GdTiGa4Co2 (space group R-3m) was studied in ML-r2SCAN meta-GGA, where its estimated Eg equals 0.00 eV.
Within ML-HSE06 with spin–orbit coupling, the Hg0.0625Zn0.9375S0.375Te0.625–In0.5Al0.5As0.875P0.125 heterointerface (substrate: In0.625Ga0.375As(001)) (remark: this method failed a lab check) is found to have a conduction band offset Ec(second layer) − Ec(first layer) of -0.21 eV.